* Ca3GeO in Imma, interstitial Ca diffusion, ion charge: 2, path: the easiest: ML-r2SCAN on a learned potential's paths migration barrier 0.20 eV